At the ML-DD-RSH-CAM level, an aluminum-on-scandium antisite defect in AlS5ScSr2 [Cmc2_1] (remark: further charges may be stable) shows an acceptor level (0/-1) above E_v of 3.37 eV.